Surrogate-model predictions

film of hexagonal Mg (10-10) on monoclinic Ca3V2O8 (100) / surrogate r²SCAN+rVV10 (remark: this method failed a lab check: work of separation) / work of separation: 1.13 J/m²
R-3m SrZrN2(10-14) on P-421m AgYTe2(100) / surrogate r²SCAN+rVV10 / work of separation: 0.51 J/m²
P63/mmc PdTe(10-11) on R-3m RbHoS2(0001) / surrogate r²SCAN+rVV10 (remark: this method failed a lab check: work of separation) / work of separation: 0.4 J/m²
film of hexagonal Ru (0001) on trigonal Ho2O2Se (0001) / surrogate r²SCAN+rVV10 (remark: this method failed a lab check: work of separation) / work of separation: 1.65 J/m²
Pm-3n Cr3Si(111) on Fm-3m BaSe(100) / surrogate r²SCAN+rVV10 (remark: this method failed a lab check: work of separation) / work of separation: 1.34 J/m²
film of orthorhombic GeSe (001) on pyrochlore La2Zr2O7 (110) / surrogate r²SCAN+rVV10 / work of separation: 0.6 J/m²
film of tetragonal Cu2ZnGeSe4 (001) on orthorhombic LaScO3 (001) / surrogate r²SCAN+rVV10 / work of separation: 0.78 J/m²
film of cubic YN (100) on cubic ZnS (100) / surrogate r²SCAN+rVV10 / work of separation: 1.15 J/m²
film of cubic TmAu (100) on cubic FeRh (110) / surrogate r²SCAN+rVV10 / work of separation: 3.17 J/m²
film of monoclinic TaSb2 (10-1) on β-Ta2N (11-2-1) / surrogate r²SCAN+rVV10 / work of separation: 2.17 J/m²
film of hexagonal Zr5Si3 (10-10) on orthorhombic Bi2TeO6 (010) / surrogate r²SCAN+rVV10 (remark: this method failed a lab check: work of separation) / work of separation: 5.47 J/m²
film of orthorhombic Zr2Se (010) on hexagonal Ti5Si3 (0001) / surrogate r²SCAN+rVV10 / work of separation: 3.13 J/m²
film of pyrochlore Bi2Ru2O7 (100) on TiSi2 (010) (Cmcm) / surrogate r²SCAN+rVV10 / work of separation: 2.91 J/m²
N-terminated TaN (0001) (tungsten carbide structure)/Al (001) interface / surrogate r²SCAN+rVV10 (remark: this method has passed no lab check, and failed one on pairs that react) / work of separation: 4.77 J/m²
Im-3m W(111) on Cmcm NiB(110) / surrogate r²SCAN+rVV10 / work of separation: 5.05 J/m²
film of orthorhombic ZrGe2 (010) on hexagonal Zr (0001) / surrogate r²SCAN+rVV10 / work of separation: 4.33 J/m²